Estimates for ideal, clean interfaces

When a film of TiSb2(101) (I4/mcm) on ZnV2O6(10-1) (C2/m) is calculated with ML-predicted r2SCAN+rVV10 (remark: this method failed a lab check: work of separation), the work of separation is 1.1 J/m2. When a film of CuAu3(100) (Pm-3m) on TbMg(100) (Pm-3m) is calculated with ML-predicted r2SCAN+rVV10, the work of separation is 3.37 J/m2. When a film of Ta(110) (Im-3m) on CaTi2O4(010) (Cmcm) is calculated with ML-predicted r2SCAN+rVV10, the work of separation is 3.03 J/m2. When Rh(111) on HfGeO4(001) (scheelite structure) is calculated with ML-predicted r2SCAN+rVV10 (remark: this method failed a lab check: a work of adhesion's change between two substrates), the work of separation is 1.28 J/m2. When Ti(0001)/α-cristobalite-type SiO2(001) is calculated with ML-predicted r2SCAN+rVV10 (remark: this method failed a lab check: a work of adhesion's change between two substrates), the work of separation is 3.41 J/m2. We ran ML-predicted r2SCAN+rVV10 on Fm-3m Ac(111) on P6/mmm AlB2(10-12) and found that its work of separation is 2.64 J/m2. When a film of Nb3B2(100) (P4/mbm) on AlF3(11-20) (R-3c) is calculated with ML-predicted r2SCAN+rVV10 (remark: this method failed a lab check: work of separation), the work of separation is 0.91 J/m2. When a film of Cu3Au(110) (Pm-3m) on CoSn2(110) (I4/mcm) is calculated with ML-predicted r2SCAN+rVV10, the work of separation is 2.31 J/m2. When P6/mmm AlB2(0001) on P63/mmc MoTe2(0001) is calculated with ML-predicted r2SCAN+rVV10 (remark: this method failed a lab check: work of separation), the work of separation is 0.44 J/m2. When a film of BaNb2O6(001) (C222_1) on ZnS(10-10) (P6_3mc) is calculated with ML-predicted r2SCAN+rVV10, the work of separation is 0.68 J/m2. We ran ML-predicted r2SCAN+rVV10 on CuZn(110)/TiC(110) (remark: this method has passed no lab check, and failed one on pairs that react) and found that its work of separation is 3.31 J/m2. We ran ML-predicted r2SCAN+rVV10 on a film of Mo3B2(201) (P4/mbm) on Ba3P4(100) (Fdd2) (remark: this method failed a lab check: work of separation) and found that its work of separation is 2.51 J/m2.